Machine-learning estimates, not calculations

Q: What does estimated r2SCAN+rVV10 give for the Lu₂Ti₂O₇(100) (Fd-3m)/GeAsSe(001) (Pnna) interface?
A: The work of separation is 0.3 J/m².

Q: What does estimated r2SCAN+rVV10 give for the ThTe(111) (Pm-3m)/Ca(110) (Fm-3m) interface?
A: The work of separation is 1.2 J/m².

Task: estimate the estimated r2SCAN+rVV10 result for the Ir₃Ge₇(110) (Im-3m)/BiSe₂(100) (C2/m) interface (remark: this method failed a lab check: work of separation).
Answer: work of separation 1.5 J/m²

Task: estimate the estimated r2SCAN+rVV10 result for the YSb(100) (Fm-3m)/Ta₂B(211) (I4/mcm) interface.
Answer: work of separation 2.4 J/m²

Task: estimate the estimated r2SCAN+rVV10 result for the TiTc(110) (Pm-3m)/HfTe₂(0001) (P-3m1) interface.
Answer: work of separation 1.4 J/m²

Task: estimate the estimated r2SCAN+rVV10 result for the Rh(110) (Fm-3m)/Rb₂Se₃(110) (Cmc2₁) interface (remark: this method failed a lab check: work of separation).
Answer: work of separation 2.1 J/m²

Q: What does estimated r2SCAN+rVV10 give for the ScSi(111) (Cmcm)/PtSi(101) (Pnma) interface?
A: The work of separation is 2.9 J/m².

Q: What does estimated r2SCAN+rVV10 give for P63/mmc Ti3SiC2(10-12) on Fm-3m Co(110)?
A: The work of separation is 3.6 J/m².

Task: estimate the estimated r2SCAN+rVV10 result for the Ta₂B(101) (I4/mcm)/W₂B(001) (I4/mcm) interface.
Answer: work of separation 5.8 J/m²

Q: What does estimated r2SCAN+rVV10 give for the IrGe(001) (Pnma)/HfSi(001) (Pnma) interface?
A: The work of separation is 2.8 J/m².

Q: What does estimated r2SCAN+rVV10 give for Os(0001) on a MgWO₄(−111) substrate (remark: this method failed a lab check: a work of adhesion's change between two substrates)?
A: The work of separation is 1.4 J/m².

Task: estimate the estimated r2SCAN+rVV10 result for the LaRh₂(100) (Fd-3m)/TiO₂(112) (I4₁/amd) interface (remark: this method failed a lab check: work of separation).
Answer: work of separation 1.8 J/m²

Task: estimate the estimated r2SCAN+rVV10 result for the Pt₂B(0001) (P6₃/mmc)/V₃B₄(001) (Immm) interface.
Answer: work of separation 4.5 J/m²

Task: estimate the estimated r2SCAN+rVV10 result for the BaTiO₃(100) (P4mm)/ScNiBi(100) (F-43m) interface.
Answer: work of separation 1.7 J/m²

Q: What does estimated r2SCAN+rVV10 give for Pnnm InS(100) on Pnma LaCrO3(100)?
A: The work of separation is 0.9 J/m².

Task: estimate the estimated r2SCAN+rVV10 result for the ScTe(10-10) (P6₃/mmc)/InSe(0001) (R3m) interface (remark: this method failed a lab check: work of separation).
Answer: work of separation 0.2 J/m²

Q: What does estimated r2SCAN+rVV10 give for the NiSi₂(111) (Fm-3m)/CoF₂(110) (P4₂/mnm) interface (remark: this method failed a lab check: work of separation)?
A: The work of separation is 1.1 J/m².

Q: What does estimated r2SCAN+rVV10 give for P6222 TaGe2(0001) on R-3m RbHoSe2(0001) (remark: this method failed a lab check: work of separation)?
A: The work of separation is 0.3 J/m².

Task: estimate the estimated r2SCAN+rVV10 result for the Nb₅Se₄(110) (I4/m)/CuI(11-20) (P6₃mc) interface (remark: this method failed a lab check: work of separation).
Answer: work of separation 0.4 J/m²

Q: What does estimated r2SCAN+rVV10 give for the Si(100) (Fd-3m)/BaCu₂O₂(001) (I4₁/amd) interface?
A: The work of separation is 2.3 J/m².

Task: estimate the estimated r2SCAN+rVV10 result for Fm-3m KI(100) on Fm-3m CsH(100).
Answer: work of separation 0.2 J/m²

Q: What does estimated r2SCAN+rVV10 give for the InI(010) (Cmcm)/RbAlF₄(100) (P4/mbm) interface?
A: The work of separation is 0.2 J/m².

Q: What does estimated r2SCAN+rVV10 give for Pbca ZnSb(010) on I-42d CuGaTe2(110)?
A: The work of separation is 0.6 J/m².

Task: estimate the estimated r2SCAN+rVV10 result for the Ru(10-11) (P6₃/mmc)/RbAlF₄(100) (P4/mbm) interface (remark: this method failed a lab check: work of separation).
Answer: work of separation 0.5 J/m²